Estimates, from a fitted model

# ML-estimated band gap [eV]; ML-estimated melting point [kelvin]
NaGaS0.1Te1.9 = 1.45 974
BaNa2Sn0.97Si0.03S4 = 3.23 1264
Sn0.94Ni0.06S2 = 1.93 1018
Na0.02Li0.98Si [C2/c] = 0.93 986
ZrInAgSe4 = 1.07 1228
Cs2As4Pd3S14 [P4/n] = 1.65 758
Nb2Cu3PSe11 = 1.25 1044
Al0.8Nd0.2Se [R3m] = 1.68 1452
LiB(CrSe4)2 = 1.06 967
CsYbGe3Se5 = 1.06 1082
In0.49Ga0.2As0.51P0.8 = 0.92 1044
YNbS4 = 1.64 1565
Rb0.98K0.02TbSe2 = 2.97 1692
Li2ZnAs(SH)S3 = 2.94 844
K2Hg3Se4 = 1.86 942
Cd3(OCl)2 = 3.27 1202
Gd4Ti(SO)4 = 1.11 1878
LiGa5Te8 = 1.41 1014
Ru0.2Ge0.8Te = 0.44 930
Pb3P2Se8 = 1.63 962
Rb3Sb1.37Bi0.63Cl9 = 2.69 818
V0.02TeZn0.98 = 2.20 1469
TlAlSiTe4 [I-4] = 1.42 898
CsCa0.99Tm0.01Cl3 = 8.12 1125